Estimates, from a fitted model

# ML-estimated bandgap [electron-volts]
Rb2ZnGe2Se6: 2.16
Eu0.95Sn0.05HgGeSe4: 2.04
Na3GaCl6 (sodium gallium chloride): 5.13
Mg2Al3.6In0.4Si5O18: 7.46
MgLi2SiS4 (I-42m): 4.20
PbRb2Br3Cl3 (Fm-3m): 2.30
Ge0.95Co0.05Se2: 2.06
Zn2Al3Nb3O14: 4.17
Ba3S4 (barium sulfide): 2.55
Cu2HgSn0.1Ge0.9S4: 1.34
NaH10C7N2O6: 3.85
SrTbCuSe3 (strontium terbium copper selenide): 2.01
LaHgGaSe4: 2.13
Ca4As2Se: 1.72
BaNaAsSe3: 2.00
FePSe (P21/c): 0.27
AgBiP2Se5.4S0.6: 1.42
P2S3: 3.11
Ga4MgAs4S: 1.70
PrTaO4 (praseodymium tantalum oxide): 4.40
H2TlC3SNBr3: 2.69
Cs2Cd3O4 (cesium cadmium oxide): 2.52
LiZnBiO3 (lithium zinc bismuth oxide): 2.55
RbScZn2Br2O3: 5.18